Ga$_5$MgTi$_6$(001) surface (P2/m) by ML-RPBE -> chlorine adsorption energy calculated with the RPBE functional -1.65 eV
Nb$_4$Sr$_6$Sb$_2$O$_{21}$ (Pca2$_1$) by ML-r²SCANh -> enthalpy of formation -2.90 eV/atom
IF3 (Cmc21) by ML-r²SCAN+rVV10 -> G 9.4 GPa
Al5C3P (P63/mmc), neutral P vacancy, P-rich by ML-r2SCAN -> E$_f$ 3.80 eV
AlAs$_{0.9375}$P$_{0.0625}$/InAs$_{0.6875}$P$_{0.3125}$ heterojunction, coherently strained to (001)-oriented AlAs by ML-HSE06 + spin-orbit coupling (remark: this method failed a lab check) -> valence band offset E$_v$(AlAs$_{0.9375}$P$_{0.0625}$) − E$_v$(InAs$_{0.6875}$P$_{0.3125}$) -0.73 eV
Co$_5$C$_2$P (I4/mcm), neutral missing Co atom, μ_Co at the Co-rich limit by ML-r2SCAN -> E$_f$ 0.38 eV
β-Al$_{1.5}$In$_{0.5}$O$_3$/β-Al$_{1.25}$Ga$_{0.75}$O$_3$ heterojunction, coherently strained to (001)-oriented β-Ga$_2$O$_3$ by an ML model of a dielectric-dependent hybrid + spin-orbit coupling (remark: this method failed a lab check) -> conduction band offset E$_c$(β-Al$_{1.25}$Ga$_{0.75}$O$_3$) − E$_c$(β-Al$_{1.5}$In$_{0.5}$O$_3$) 0.27 eV
AsSbTeSe glass (atomic ratio As:Sb:Te:Se = 34:21:39:6) by an ML model of a learned potential -> mass density 5.54 g/cm3
rhombohedral Bi$_2$Te$_2$S(0001) covered by trigonal CaCd$_2$As$_2$(0001), coincidence cell 2 by ML-r²SCAN+rVV10 with HSE06 band edges -> valence band offset E$_v$(CaCd$_2$As$_2$) − E$_v$(Bi$_2$Te$_2$S) 1.10 eV
sodium(110) on a tantalum disilicide (0001) substrate by ML-r²SCAN+rVV10 (remark: this method failed a lab check) -> separation work 1.17 J/m2
CuSb(110) surface (C2/m) by ML-r2SCAN -> surface energy 0.38 J/m2
BaNa$_2$S$_2$ (P-3m1) by ML-r2SCAN -> G 21.7 GPa
NiZn/germanium(111) by ML-r²SCAN with HSE06 band edges (remark: this method failed a lab check) -> n-type barrier height 0.57 eV
SrO (Fm-3m), S on O's site, in the growth that favours it most by ML-r²SCAN with HSE06 band edges (remark: further charges may be stable) -> defect formation energy E^f for a mid-gap Fermi level 1.71 eV
Si–La–Ta–O glass (13.8 at.% Si, 10.8 at.% La, 9.1 at.% Ta and 66.4 at.% O) by ML-r2SCAN (remark: a learned potential made the glass) -> form. energy -3.21 eV/atom
sodium niobate/potassium tantalate heterojunction, coherently strained to (001)-oriented KTaO$_3$ by an ML model of a dielectric-dependent hybrid + spin-orbit coupling (remark: this method failed a lab check) -> valence band offset E$_v$(NaNbO$_3$) − E$_v$(KTaO$_3$) 0.24 eV
HgMg$_2$Se$_3$ (Cc) by ML-r²SCAN+rVV10 -> G 15.3 GPa
BaPdAsO6 (P312) by ML-r2SCAN -> plasma frequency 0.63 eV
Al$_9$Ir$_2$Y$_3$ (C2/m) by ML-r2SCAN -> estimated band gap 0.00 eV
trigonal Al3MgScTe3Se4 (P-3m1) by ML-HSE06+D3 -> estimated band gap 2.22 eV
MgYKSeS$_2$ (R3m) by ML-r²SCANh -> ε(0) 9.6
Ga$_3$NbSc$_2$ (Cmmm) by ML-r²SCAN, quasi-harmonic to first order -> r2SCAN-calculated average linear thermal expansivity at T = 300 K 11.3 ppm/°C
RuOBr$_2$ (Immm) by ML-HSE06 -> electronic contribution to the dielectric constant 14.0
Ta–Y–O glass (23.1 at.% Ta, 7.7 at.% Y and 69.2 at.% O) by ML-r²SCAN+rVV10 (remark: a learned potential made the glass) -> Young's modulus (Y) 96 GPa
V$_2$Hf$_2$C$_3$(010) surface (Cmcm) by ML-r2SCAN -> vacuum work function 3.95 eV
hexagonal PtSn(10-10) on a rhombohedral arsenic(0001) substrate by ML-r²SCAN+rVV10 (remark: this method failed a lab check) -> ideal work of separation (W$_{sep}$) 0.71 J/m2
CH$_3$EuO$_7$S (P4$_3$) by ML-r2SCAN -> enthalpy of formation -1.65 eV/atom
K2GaAlSe4 (I-42m) by ML-HSEsol -> enthalpy of formation -1.17 eV/atom
Pnma SrZnO2(100) on Fm-3m Rb2Se(110), fit 2 by ML-r²SCAN+rVV10 with HSE06 band edges -> valence band offset E$_v$(SrZnO$_2$) − E$_v$(Rb$_2$Se) -0.79 eV
MoTa$_2$CN$_2$(140) surface (Amm2) by ML-r2SCAN -> surface energy 3.18 J/m2
P3121 GeO2(10-10) on P-1 Ca2V2O7(001) by ML-r²SCAN+rVV10 with HSE06 band edges -> valence band offset E$_v$(GeO$_2$) − E$_v$(Ca$_2$V$_2$O$_7$) -0.74 eV
W (Im-3m), dilute Al solute by ML-r2SCAN -> enthalpy of dissolution of the solute from its elemental form 0.02 eV